## a-Ge₄₃Si₁₀S₄₇ (at.%)
an ML model of a learned potential results
ρ_mass: 3.19 g/cc